Compound	Space group	Functional	Result
SnAu8S6	Pna2_1, No. 33	ML-r²SCAN	effective mass of holes 1.99 m₀
Am2Ga4CuB4O16	P-1	ML-r²SCAN	effective mass of holes 20.7 m₀
Ba2Bi3Ge2O8F5	Pba2	ML-r²SCAN	effective mass of holes 2.98 m₀
WZnMg2N4	Pmn2_1, No. 31	ML-r2SCAN+rVV10	effective mass of holes 1.93 m₀
Fe10PF19	Amm2, No. 38	ML-r2SCAN+U	effective mass of holes 31.6 m₀
NaBO4H4	P2_1/c, No. 14	ML-r2SCAN+rVV10	effective mass of holes 12.9 m₀
ScCsO2	P4/nmm, No. 129	ML-r2SCAN+U	effective mass of holes 2.61 m₀
Sn2ZnMg2HfN6	Imm2, No. 44	ML-r2SCAN, averaged at 300 K, over all directions	average effective mass of holes 1.08 m₀
LiAs3O8	C2/c, No. 15	ML-r²SCAN	effective mass of holes 2.36 m₀
RbNH2SO3	Pbcm, No. 57	ML-r²SCAN	effective mass of holes 11.9 m₀
Bi4H18Cl6Hg3N2O2S2	P-1, No. 2	ML-r2SCAN+rVV10	effective mass of holes 2.03 m₀
CrSrO3	P2_1/m, No. 11	ML-r2SCAN+U	effective mass of holes 3.6 m₀
PrHS	R-3m, No. 166	ML-r²SCAN	effective mass of holes 0.67 m₀
Ca2SBr2	Pnma, No. 62	ML-r2SCAN+rVV10	effective mass of holes 1.71 m₀
NbAlBa2O6	Fm-3m, No. 225	ML-r²SCAN	effective mass of holes 1.95 m₀
Mn3B7O13F	R3c, No. 161	ML-r2SCAN+U	effective mass of holes 21.3 m₀
V2Sb24O41	P222, No. 16	ML-r²SCAN	effective mass of holes 6.1 m₀
Mg4RbSbAs2	P4/mmm, No. 123	ML-r2SCAN+rVV10	effective mass of holes 0.77 m₀
CsAgIrH6	C2/c	ML-r²SCAN	effective mass of holes 1.71 m₀
CoCu2SiO5	C2/m, No. 12	ML-r²SCAN	effective mass of holes 6.8 m₀
Bi2CaO4	C2/m, No. 12	ML-r2SCAN+rVV10	effective mass of holes 2.07 m₀
VZnSiO5	P-1, No. 2	ML-r2SCAN+U	effective mass of holes 5.3 m₀
Sn2HfMg2Se8	P2_12_12_1, No. 19	ML-r2SCAN+rVV10	effective mass of holes 1.46 m₀
VBa6O8	P2_12_12_1, No. 19	ML-r²SCAN	effective mass of holes 17.9 m₀